Output of a DFT surrogate for possibly hypothetical materials (not calculations)

The (101) surface of Cu5Al7 (space group I4mm) was studied in ML-DFT-r2SCAN, where its DFT-r2SCAN adsorption energy of atomic fluorine equals -1.7 eV. Within ML-HSE06 with spin–orbit coupling, the InGaP (31.25% In)–ZnSTe (56.25% Te) heterointerface, pseudomorphic on Si0.5Ge0.5(001) (remark: this method failed a lab check) is found to have a valence band step from the second layer to the first layer of -0.3 eV. Within ML-r²SCAN+rVV10, the Ni(111)/ZrSe2 monolayer junction is found to have an unrelaxed separation energy per unit area of 1.3 J m-2. W(110) (Im-3m) on top of Ag2F(01-11) (P-3m1) was studied in ML-r²SCAN+rVV10 (remark: this method failed a lab check), where its work of separation per unit area equals 2.8 J m-2. AgLaO3 (space group #57) was studied in ML-DFT-r2SCAN, where its effective mass of a hole (m*h) equals 3.0 m₀. Ta(110) on MoN(10−10) (δ-MoN structure) was studied in ML-r²SCAN+rVV10 (remark: this method failed a lab check), where its interface separation energy equals 4.4 J m-2. Within ML-r²SCAN+rVV10, glassy 70SrO–30SnO2 (mol%) (remark: a learned potential made the glass) is found to have a formation energy per atom of -2.6 eV per atom. glassy 68.1Ta2O5–31.9ZrO2 (mol%) was studied in ML-r²SCAN with HSE06's shift (remark: a learned potential made the glass; this method failed a lab check), where its estimated band gap energy by the Tauc method equals 4.7 eV. Ag3PS4(110) (Pmn21) on a TlSbTe2(10-14) (R-3m) substrate was studied in ML-r²SCAN+rVV10 with HSE06 band edges, where its valence band step from the substrate to the film equals -1.1 eV. glassy 43.9Al2O3–28.8ZrO2–19.7SrO–7.6P2O5 (mol%) was studied in ML-r²SCAN+rVV10 (remark: a learned potential made the glass), where its elastic modulus equals 106 GPa. amorphous Hf46Si41Zr13 oxynitride with 6% N was studied in ML-DFT-r2SCAN (remark: a learned potential made the glass), where its static dielectric constant ε0 equals 12. Within ML-r²SCAN+rVV10, glassy 76ZrO2–16SrO–8HfO2 (mol%) (remark: a learned potential made the glass) is found to have a formation energy per atom of -3.6 eV per atom. Eu4Ag2BiRu2O14 (space group C2) was studied in ML-DFT-HSE06, where its estimated energy gap equals 0.4 eV. P-421c Pd4Se(110) on I4/mmm OsAl2(101) was studied in ML-r²SCAN+rVV10 (remark: this method failed a lab check), where its work of separation per unit area equals 4.2 J m-2. CeIrNi3Pd2Si4 (space group #129) was studied in ML-DFT-r2SCAN, where its estimated energy gap equals 0.0 eV. A V_Br center in Br6MgRbSc (space group #163) was studied in ML-DFT-HSE06 (remark: further charges may be stable), where its (+1/0) thermodynamic transition level above the valence band edge equals 3.5 eV.